ML-DFT-r2SCAN predicts that bixbyite-type Sm2O3 (remark: without LO-TO splitting) has a maximum zone-center phonon frequency (no LO-TO splitting) of 567 1/cm. ML-DFT-r2SCAN predicts that monoclinic Y2O2(SO4) (C2/c) (remark: without LO-TO splitting) has a maximum zone-center phonon frequency (no LO-TO splitting) of 1189 1/cm. ML-DFT-r2SCAN predicts that FrIn3 (I-4m2) has a me* of 0.19 mₑ. ML-DFT-r2SCAN gives monoclinic SmHfUC2 (P2_1/m) a shear modulus G of 68 GPa. ML-DFT-r2SCAN gives a crystalline TaMo/Al2O3 gate stack (remark: a learned potential made the glass) an unrelaxed Wad of 2.7 J m-2. ML-DFT-r2SCAN gives C11N41Te33H15 glass (at.%, density 2.983 g/cm³) (remark: a learned potential made the glass) a DC dielectric constant of 18. ML-DFT-r2SCAN predicts that tetragonal Hf2Ni2Fe2ZnAl (P-4m2) has a formation enthalpy of -0.3 eV atom⁻¹. ML-DFT-PBEsol predicts that trigonal Ta2C (P-3m1) has a ρ(300 K) of 14 μΩ cm. ML-DFT-r2SCAN gives cubic Pt2MnSn (Fm-3m) (remark: without LO-TO splitting) a maximum zone-center phonon frequency (no LO-TO splitting) of 181 1/cm. ML-r²SCAN+rVV10 predicts that cubic Mg12Hg3TcTe16 (I-43m) (remark: without LO-TO splitting) has a maximum zone-center phonon frequency (no LO-TO splitting) of 283 1/cm. ML-DFT-r2SCAN predicts that orthorhombic Y4GeO8 (100) (Pnma) (from the bulk band edges) has an ionisation energy of 5.9 eV. ML-r²SCANh predicts that monoclinic Li3La5Ti6V2O26 (P2) has an ε_inf of 4.9. ML-r²SCAN+rVV10 gives the PdBr2 bilayer (remark: this method failed a lab check) a separation energy per unit area of 0.26 J m-2. ML-r²SCAN with HSE06 band edges predicts that a silver self-interstitial in cubic AgAl5S8 (F-43m) (remark: further charges may be stable) has an ε(+/0) − Ev of 2.4 eV. ML-DFT-r2SCAN gives YSc5Al6 (Immm) a shear modulus G of 43 GPa. ML-r²SCAN+rVV10 predicts that monoclinic C2H6KO6P (P2_1) has a mh of 17 mₑ. ML-DFT-r2SCAN gives a neutral vacant lanthanum site in orthorhombic La3IrSi2 (Pnma) (La-rich conditions) a defect formation enthalpy ΔHf of 3.0 eV. ML-DFT-r2SCAN predicts that trigonal Nb3Si2N (P-3m1) has a formation enthalpy of -0.7 eV atom⁻¹. ML-DFT-r2SCAN predicts that Ra3Ca2ZrTi3F26 (C2/m) has an estimated band gap Eg of 5.0 eV. ML-r²SCAN+rVV10 with HSE06 band edges gives the palmierite-type Sr3V2O8(0001)/cubic MgAl2O4(100) heterojunction, coincidence cell 3 a ΔEv (film relative to the substrate) of 0.3 eV. ML-DFT-r2SCAN gives rhombohedral Sr25Cu3Br3O26 (R-3m) a mh of 30 mₑ. an ML model of a learned potential gives amorphous Si93Al7 oxynitride with 25% N a mass density of 2.5 g/cm3. ML-r²SCAN+rVV10 gives tetragonal Hf3Si4Se2 (P4_2) a plasma frequency ωp of 3.2 eV. ML-DD-RSH-CAM predicts that As vacancy in ZnGeAsP (I212121) (remark: further charges may be stable) has an ε(0/-) − Ev of 0.6 eV. ML-r²SCAN+rVV10 gives amorphous Hf54Te46 oxide (remark: a learned potential made the glass) a ΔEf of -2.5 eV atom⁻¹. ML-DFT-r2SCAN gives the (Nb_In + In_Nb) defect complex in cubic NbInW2 (Pm-3n) (charge: 0) an antisite pair formation energy (nearby sites) of 0.9 eV. ML-DFT-r2SCAN predicts that orthorhombic CaMgIn (Pnma) has a formation enthalpy of -0.4 eV atom⁻¹. ML-DFT-r2SCAN predicts that Ta2O5–La2O3–Al2O3 glass (69 mol% Ta2O5, 23 mol% La2O3, 8 mol% Al2O3) (remark: a learned potential made the glass) has a DC dielectric constant of 19. ML-DFT-r2SCAN predicts that Ta dissolved in Pd at 800 K has a grain-boundary segregation free energy ΔG_seg of 0.0 eV. ML-DFT-r2SCAN gives triclinic BiIn3Te6 (P-1) a direction-averaged coefficient of linear thermal expansion (CLTE) at 300 K of 15 ×10⁻⁶ K⁻¹. ML-r²SCAN+rVV10 predicts that NiH29C30N5O7 (P21/c) has a mh of 9 mₑ. ML-DFT-r2SCAN predicts that rhombohedral Sr2Pb(VO4)2 (0001) (R-3m) has an E_surf of 0.6 J m-2.